Machine-learning estimates, not calculations

[estimated HSE06] w-AlN, Lu_Al-Na_Al pair (remark: shallow levels aren't counted): (2+/+) level's depth below the conduction band minimum = 5.59 eV
[estimated HSE06] zinc-blende ZnSe (space group F-43m), interstitial barium diffusion, charge state +2: migration barrier = 1.15 eV
[estimated HSE06] zinc-blende GaP (space group F-43m), interstitial sulfur diffusion, charge state -2: migration barrier = 1.12 eV
[ML-predicted HSE06] rhombohedral perovskite LaAlO3, Hf_Al-Cr_i pair: binding energy of the complex (> 0 is attractive) for Fermi energy at the conduction band edge = 0.62 eV